cubic KBa₂BrO₆(111) slab [No. 225] by ML-r²SCAN => valence band maximum below the vacuum level 3.4 eV